{"formula": "P6_3/mmc WS2(0001)/I4mm BaSrTi2O6(100) [perovskite (110)] heterojunction", "xc": "ML-r2SCAN+rVV10 with HSE06 band edges", "ΔEv (film relative to the substrate) [eV]": 1.76}
{"formula": "Fm-3m CaF2(110)/P-31m CaSb2O6(10-11) heterojunction", "xc": "ML-r2SCAN+rVV10 with HSE06 band edges", "ΔEv (film relative to the substrate) [eV]": -1.55}